Estimates for ideal, clean interfaces

When Bi(01-12) on a CdAs₂(110) substrate is calculated with ML-predicted r2SCAN+rVV10 (remark: this method failed a lab check: work of separation), the work of separation is 0.7 J/m².